# Neural-network predictions for known or invented materials

[ML-r2SCAN] Ba3Sr3Yb8O18 in Ama2: energy of formation = -3.3 eV per atom
[ML-r2SCAN] amorphous zirconia–OsNb interface (remark: a learned potential made the glass; this method failed a lab check): effective work function = 4.0 eV
[ML-r2SCAN] Zr2TaCN2 in I4/mmm: plasma frequency = 7.5 eV
[ML-r2SCAN] Ca2PbN2 in P4_2/mbc, neutral Vac_{N}, N-rich: defect formation energy = 0.4 eV
[ML-r2SCAN] amorphous SiO2/HfO2 gate stack with 75% Zr–25% Po oxide dipole layer (remark: a learned potential made the glass; this method failed a lab check; the HfO2 is largely crystalline): threshold shift = -0.53 V
[ML-HSE06] C10H12N6O4S2 in P-1: estimated band gap = 3.8 eV
[ML-r2SCAN+rVV10] Ba2CaF2(101) in I4/mmm: work function = 2.4 eV
[an ML model of a dielectric-dependent hybrid+SOC] β-AlxIn1−xGaO3 (x = 0.75)/β-AlxIn1−xGaO3 (x = 0.5) interface, strained to β-AlGaO3 (−201) (remark: this method failed a lab check): electron barrier from the first layer into the second = -0.5 eV